PuZnAl(013) surface (Amm2, no. 38); ML-r²SCAN; WF: 3.4 eV